Output of a DFT surrogate for known or invented materials (not simulated directly).

When YAu6Pd in P-6m2 is calculated with ML-hybrid DFT (HSE06), the estimated band gap is 0.0 eV.
We ran ML-DFT (r2SCAN) on TcNb9Th2 in Pmm2 and found that its resistivity at 300 K is 63 μΩ cm.
When the β-Al1.5In0.25Ga0.25O3–β-Ga1.25Al0.75O3 heterointerface on a (010) β-Al0.75In0.25GaO3 substrate is calculated with an ML model of a dielectric-dependent hybrid+SOC (remark: this method failed a lab check), the hole barrier from the first layer into the second is -0.2 eV.
We ran ML-DFT (r2SCAN) on an amorphous SiO2/HfO2 stack with an oxide layer whose cations are 75% germanium and 25% europium (remark: a learned potential made the glass; this method failed a lab check; the HfO2 is largely crystalline) and found that its threshold shift is -0.18 V.
When the (011) surface plane of AlGaIn2As4 in P2221 (from the bulk band edges) is calculated with ML-DFT (r2SCAN), the ionization potential is 5.1 eV.
We ran ML-DFT (r2SCAN) on the (001) surface of Ir5ZnSi4 in P4/mmm and found that its adsorption energy of O by r2SCAN is -0.1 eV.
When a F vacancy defect in cobalt oxyfluoride in I4/mcm is calculated with ML-r2SCAN with HSE06 band edges (remark: further charges may be stable), the transition level above valence band (+1/0) is 1.9 eV.
We ran ML-DFT (r2SCAN) on Ir3Ag2CuLa9 in P6/mmm and found that its plasma frequency is 2.1 eV.
We ran ML-r2SCAN+rVV10 with HSE06 band edges on a P vacancy defect in TiAgP2Se6 in P-31c (in the growth that favours it most) (remark: further charges may be stable) and found that its formation energy with Fermi level in mid gap is 1.6 eV.
When Au6Pb6Sn3Cr3Se13S5 in P-1 (at 300 K) is calculated with ML-r2SCAN+rVV10, the isotopically pure lattice thermal conductivity is 0.4 W/(m K).
We ran ML-r2SCAN with HSE06 band edges on the GaN(10-10)/Nb3Ga interface (remark: this method failed a lab check) and found that its electron barrier is 0.9 eV.
When C28H16Cu2F8N2O10 in P-1 is calculated with ML-r2SCAN+rVV10, the mean electron effective mass is 18 electron masses.
When Au3Ru on amorphous HfSiO4 is calculated with ML-DFT (r2SCAN) (remark: a learned potential made the glass), the unrelaxed work of separation is 0.3 J/m².
When RuGe(110) [P213] with a SrMg2As2(0001) [P-3m1] overlayer is calculated with ML-r2SCAN+rVV10 (remark: this method failed a lab check), the work of separation is 1.6 J/m².
When PtPd3Ni2Ga6Y6 in P1 is calculated with ML-DFT (r2SCAN), the estimated band gap is 0.0 eV.
When Al4RhFeY2 in C2/m is calculated with ML-DFT (r2SCAN), the plasma frequency is 2.6 eV.
When a neutral Se vacancy defect in Ga3In4P3Se6 in F222 (Se-rich) is calculated with ML-r2SCAN+rVV10, the formation energy is 2.0 eV.
When the In(101)–SnS2 monolayer interface is calculated with ML-r2SCAN+rVV10, the unrelaxed work of separation is 0.6 J/m².
We ran ML-r2SCAN+rVV10 on C6H2N3O7Al in P21/c and found that its mean electron effective mass is 7 electron masses.
We ran ML-DFT (r2SCAN) on HfO2 with a Sb3Be metal gate (remark: a learned potential made the glass; this method failed a lab check) and found that its effective work function is 3.9 eV.
We ran ML-r2SCAN+rVV10 on B6P(10-11) [R-3m] with a PtTe2(0001) [P-3m1] overlayer (remark: this method failed a lab check) and found that its work of separation is 1.2 J/m².
When the (Mo_W + W_Mo) defect complex in CrMo14W in P4/mmm (charge: 0) is calculated with ML-DFT (r2SCAN), the energy to exchange two nearby atoms is -0.2 eV.
When the (210) surface plane of K3SbTe3 in P213 (from the bulk band edges) is calculated with ML-r2SCAN+rVV10, the ionization potential is 4.5 eV.
We ran ML-r2SCAN+rVV10 on the Pd2Si(10−11)/Cu3Au(111) interface (remark: this method failed a lab check) and found that its work of separation is 2.6 J/m².
We ran ML-DFT (r2SCAN) on Rh7GaAl4Mn6Zr2Ca2 in P2/m and found that its bulk modulus is 110 GPa.
When Si0.0625Ge0.9375/Ge0.875Sn0.125 on GaAs(001) is calculated with ML-HSE06+SOC (remark: this method failed a lab check), the electron barrier from the first layer into the second is -0.1 eV.
When SrAc6O12 in P-1 is calculated with ML-hybrid DFT (HSE06), the estimated band gap is 2.2 eV.
When InLaS3 in P21/m (at 300 K) is calculated with ML-r2SCAN+rVV10, the isotopically pure lattice thermal conductivity is 1.9 W/(m K).
When amorphous B82N18 oxynitride with 56% N is calculated with ML-r2SCAN+rVV10 (remark: a learned potential made the glass), the formation energy is -1.4 eV/atom.
When a-Se50Te26Sb24 is calculated with ML-r2SCAN+D3 (remark: a learned potential made the glass), the formation energy is 0.0 eV/atom.
When the (01-11) surface plane of LuLa3H3N in P-3m1 is calculated with ML-RPBE, the adsorption energy of H by RPBE is -0.7 eV.
We ran ML-r2SCAN+rVV10 on Si15H13F in P1 and found that its hole mass is 1.6 m_e.